Predictions of a model fitted to DFT for known or invented materials

ML-r2SCAN+rVV10 gives K4Ag2InAlAs4 (I222) an estimated smallest same-k valence-to-conduction gap with SOC of 0.8 eV.

ML-r2SCAN+rVV10 gives AgScSnTe3 (#11) an estimated smallest same-k valence-to-conduction gap with SOC of 0.8 eV.

ML-HSE06 predicts that Na2WO2(P2O7) (Pna21) has an estimated smallest same-k valence-to-conduction gap with SOC of 4.8 eV.

ML-r2SCAN gives Na2BiPaO6 (Fm-3m) an estimated smallest same-k valence-to-conduction gap with SOC of 2.2 eV.

ML-r2SCAN gives YLa2O4F (#123) an estimated smallest same-k valence-to-conduction gap with SOC of 3.9 eV.

ML-r2SCAN+rVV10 predicts that ScAgPo2 (#156) has an estimated smallest same-k valence-to-conduction gap with SOC of 0.4 eV.

ML-r2SCAN predicts that MgPtO3 (#62) has an estimated smallest same-k valence-to-conduction gap with SOC of 1.6 eV.

ML-HSE06 gives Sb12MoO33 (#5) an estimated smallest same-k valence-to-conduction gap with SOC of 3.0 eV.

ML-r2SCAN+rVV10 predicts that KAuI2 (#166) has an estimated smallest same-k valence-to-conduction gap with SOC of 3.3 eV.

ML-GW (G0W0@r2SCAN) gives Se2B (C2) an estimated smallest same-k valence-to-conduction gap with SOC of 2.9 eV.

ML-HSE06 gives BaAu2F12 (#215) an estimated smallest same-k valence-to-conduction gap with SOC of 3.8 eV.

ML-r2SCAN gives Y4V4W2Cl2O25 (#2) an estimated smallest same-k valence-to-conduction gap with SOC of 2.5 eV.

ML-HSE06 gives La3Y2O9 (P-1) an estimated smallest same-k valence-to-conduction gap with SOC of 3.2 eV.

ML-GW (G0W0@HSE06) predicts that Ba2GaGeN (#11) has an estimated smallest same-k valence-to-conduction gap with SOC of 0.9 eV.

ML-HSE06 predicts that Rb4P4Se (#12) has an estimated smallest same-k valence-to-conduction gap with SOC of 2.0 eV.

ML-r2SCAN+rVV10 predicts that CaHg2I6 (P-1) has an estimated smallest same-k valence-to-conduction gap with SOC of 2.0 eV.